# Machine-learning estimates for possibly hypothetical materials (not simulated directly)

Formula & Method & Remark & n-type SBH [eV] \\
\hline
1L-WSSe (S side down) in contact with Rh(111) & ML-r2SCAN+rVV10 with HSE06 band edges & this method failed a lab check & 0.80 \\
1L-WSSe (S side down) in contact with ZrSiS & ML-r2SCAN+rVV10 with HSE06 band edges & this method failed a lab check & 0.88 \\
1L-HfSe$_2$ in contact with Au(110) & ML-r2SCAN+rVV10 with HSE06 band edges & this method failed a lab check & 0.23 \\
1L-Bi$_2$Te$_3$ in contact with RuAl(110) & ML-r2SCAN+rVV10 with HSE06 band edges & this method failed a lab check & -0.53 \\